Properties predicted by machine learning for possibly hypothetical materials

| formula | symmetry | theory | remark | result |
|---|---|---|---|---|
| Al in Pd at 500 K | - | ML-r2SCAN | - | Gibbs free energy of grain boundary segregation -0.18 eV |
| BaGe5S13 | P4/mmm | ML-HSE06 | - | estimated bandgap energy 3.02 eV |
| Ra4Mn3Cr4P4O26 | I4/mmm | ML-HSE06 | - | optical dielectric constant 3.95 |
| BaSnO3/La0.5Bi0.5LuO3 heterostructure, coherently strained to (001)-oriented KTa0.5Nb0.5O3 | - | an ML model of a dielectric-dependent hybrid + spin-orbit coupling | this method failed a lab check | ΔEv (BaSnO3 relative to La0.5Bi0.5LuO3) -1.82 eV |
| Cs4ScMnFeH12Ir | P3m1 | ML-HSE06 | - | estimated bandgap energy 2.45 eV |
| Ag3TaTe2Se2 | Cmm2 | ML-r2SCAN and r2SCAN+rVV10 | - | optical dielectric constant 6.00 |
| B2Rh3Si | R-3m | ML-r2SCAN | - | enthalpy of formation -0.39 eV per atom |
| In0.5Al0.5As0.3125P0.6875/Ge heterostructure, coherently strained to (110)-oriented Ge | - | ML-HSE06 + spin-orbit coupling | this method failed a lab check | ΔEv (In0.5Al0.5As0.3125P0.6875 relative to Ge) -1.08 eV |